Rough figures, taken from calculations and perturbed at random

approximate HSE06 hybrid DFT run on 2H-tungsten disulfide, Cl_S-O_S (remark: at or just beyond a band edge in HSE06) finished: transition level above valence band (0/-1) = 0.97 eV
approximate HSE06 hybrid DFT run on hexagonal gallium nitride, Ge_Ga-Mn_Ga finished: binding energy (positive if they attract) (Ge_Ga(+1) + Mn_Ga(0) → Ge_Ga–Mn_Ga(+1)) = -0.1 eV
approximate HSE06 hybrid DFT run on theta-alumina, F_O-Mg_Al finished: binding energy (positive if they attract) (F_O(+1) + Mg_Al(-1) → F_O–Mg_Al(0)) = 1.23 eV
approximate HSE06 hybrid DFT run on zinc-blende GaAs (space group F-43m), B on Ga's site next to S on As's site finished: binding energy (positive if they attract) (B_Ga(0) + S_As(+1) + e⁻ → B_Ga–S_As(0)) = -0.16 eV
approximate HSE06 hybrid DFT run on alpha-quartz silica (space group P3_221, no. 154), Al_Si-C_O (remark: Al_Si–C_O(-1) is lower with its parts further apart; Al_Si–C_O(-3) has rearranged away from the named sites; Al_Si–C_O(-3) may not be converged) finished: transition level above valence band (-1/-3) = 5.8 eV
approximate HSE06 hybrid DFT run on cuprous oxide (Cu2O) (space group Pn-3m, no. 224), Mg_Cu-Na_Cu (remark: the host may rearrange around Mg_Cu–Na_Cu(-1)) finished: transition level above valence band (+1/-1) = 2.06 eV
approximate HSE06 hybrid DFT run on β-Ga2O3 (space group C2/m), Be on Ga's site next to Zr on Ga's site finished: transition level above valence band (+1/0) = 0.84 eV
approximate HSE06 hybrid DFT run on cubic indium phosphide (space group F-43m, no. 216), N_P-V_In (remark: the host may rearrange around N_P–v_In(+5); N_P–v_In(+3) can rearrange into a lower defect; the host may rearrange around N_P–v_In(+3); N_P–v_In can rearrange into a lower defect; at or just beyond a band edge in HSE06) finished: transition level above valence band (+5/+3) = -0.42 eV
approximate HSE06 hybrid DFT run on carbon (C) (space group Fd-3m, no. 227), S_C-C_i finished: binding energy (positive if they attract) (Fermi level at the valence band's top) = 0.27 eV
approximate HSE06 hybrid DFT run on monoclinic hafnium oxide, Lu_Hf-Y_Hf finished: transition level above valence band (0/-2) = 1.06 eV
approximate HSE06 hybrid DFT run on 4H-SiC (space group P63mc), B on C's site finished: transition level above valence band (+1/0) = -0.31 eV
approximate HSE06 hybrid DFT run on ordered Hf0.5Zr0.5O2 (space group Pc, no. 7), Ga_Hf-W_Hf, ordered arrangement of the alloy atoms (remark: some electrons of Ga_Hf–W_Hf(-7) may be the host's own; Ga_Hf–W_Hf(-7) may not be converged; the host may rearrange around Ga_Hf–W_Hf(-7); some electrons of Ga_Hf(-3) may be the host's own; the host may rearrange around Ga_Hf(-3); some electrons of W_Hf(-4) may be the host's own; a level of Ga_Hf–W_Hf may be missing) finished: binding energy (positive if they attract) (Ga_Hf(-3) + W_Hf(-4) → Ga_Hf–W_Hf(-7)) = -0.5 eV
approximate HSE06 hybrid DFT run on wurtzite beryllium oxide, F_O-F_O finished: transition level below conduction band (+2/0) = 2.71 eV
approximate HSE06 hybrid DFT run on wurtzite AlN (space group P63mc), S on N's site next to Y on Al's site finished: binding energy (positive if they attract) (between neutral defects) = -0.86 eV
approximate HSE06 hybrid DFT run on β-silicon nitride, C_N-P_Si finished: binding energy (positive if they attract) (C_N(0) + P_Si(+1) → C_N–P_Si(+1)) = 0.56 eV
approximate HSE06 hybrid DFT run on monoclinic zirconia, Nb_Zr-V_Zr (remark: the host may rearrange around Nb_Zr–v_Zr(+1); the host may rearrange around v_Zr(0); v_Zr can rearrange into a lower defect) finished: binding energy (positive if they attract) (Fermi level at the host's own trapped hole's level) = 0.09 eV